tetragonal GaTeI (P4/mnc) by ML-r2SCAN => electronic permittivity by r2SCAN 6.28
tetragonal Sr₂Ca₃Ge₁₅Pt₅ (I4mm) by ML-r2SCAN => energy of formation -0.57 eV/atom
amorphous 69.3TiO₂·22.2Al₂O₃·8.5Ta₂O₅ by ML-r2SCAN (remark: a learned potential made the glass) => static dielectric constant 19.6
CaMnZn2Se4 (P21), Se on Mn's site by ML-r²SCAN+rVV10 with HSE06 band edges (remark: further charges may be stable) => transition level above valence band (+1/0) 0.57 eV